# Predictions of a model fitted to DFT for real and hypothetical materials

When InNiPaS3 in Cmcm is calculated with ML-r2SCAN, the effective mass of electrons is 8.3 m₀.